Properties predicted by machine learning (not first-principles results).

Calculations on Si17.2Ta14.6O62.7N5.5 glass with an ML model of a learned potential yield a density of 4.49 g/cm^3.

Calculations on a neutral Pd-site vacancy in orthorhombic Sr2PdBi3 (Pmm2, #25) (Pd-rich regime) with ML-DFT-r2SCAN yield a ΔE_f of 0.59 eV.

With ML-r2SCAN+rVV10, we obtain for Cs4KBi4 (C2/m) a predicted E_g of 0.00 eV.

Calculations on a Se-on-S antisite in orthorhombic Cs2Se2S (Cmc2_1, #36) with ML-r2SCAN with HSE06 band edges (remark: further charges may be stable) yield an E(0/-) - E_VBM of 1.83 eV.

With ML-DFT-r2SCAN, we obtain for Ag2FeC (Pnma) a bulk modulus B_0 of 123 GPa.

With ML-HSE06 with spin-orbit coupling, we obtain for hexagonal W3Te4Se2 (P-6m2, #187) a predicted E_g of 0.50 eV.

Calculations on monoclinic Fe3Al2Te2 (C2/m, #12) with ML-DFT-r2SCAN yield a modulus of rigidity of 19.0 GPa.

Calculations on triclinic NaLa6Ta4AgO16F8 (P-1, #2) with ML-DFT-r2SCAN yield a modulus of rigidity of 47.7 GPa.

Calculations on triclinic Ca2Ag(PO4)2 (P-1, #2) with ML-DFT-r2SCAN yield an ε_s of 8.7.

With ML-r2SCAN+rVV10, we obtain for a zirconium diselenide (0001) [P-3m1]/copper aluminum disulfide (110) [I-42d] junction (remark: this method failed a lab check) a work of separation of 0.24 J/m2.

With ML-DFT-r2SCAN, we obtain for Hf-Si-Ba-O glass (cation ratio Hf:Si:Ba = 72:20:8) (remark: a learned potential made the glass) a static relative permittivity ε_r of 14.4.

Calculations on tetragonal AgRu2ZnFe2 (P-4m2, #115) with ML-DFT-r2SCAN yield a modulus of rigidity of 62 GPa.

With ML-DFT-HSE06, we obtain for orthorhombic CeAu2Bi (Pnma, #62) a predicted E_g of 0.00 eV.

With ML-r2SCAN+rVV10, we obtain for rhombohedral Rb3Na3CaBr8 (R-3m, #166) an electron effective mass of 0.39 mₑ.

Calculations on a cadmium telluride (110) [F-43m]/RbNdSe2(10-14) [R-3m] junction with ML-r2SCAN+rVV10 (remark: this method failed a lab check) yield a work of separation of 0.36 J/m2.

Calculations on rhombohedral Y3O3TeCl (R3m, #160) with ML-DFT-r2SCAN yield an optical dielectric constant of 5.29.